Output of a DFT surrogate:

## Zr7BaCu8 [Pm-3m]
ML-PBEsol results
resistivity ρ at 300 K: 62 uOhm cm

## Ru [P6_3/mmc], dilute-limit Ni incorporation
ML-r2SCAN results
solution enthalpy referenced to the pure solute element: 0.5 eV

## Pr-Sc compound Pr3Sc2 [Pnma]
ML-r2SCAN results
bulk modulus: 35 GPa

## double-layer CuI
ML-r2SCAN+rVV10 results
remark: this method failed a lab check
work of separation: 0.26 J m-2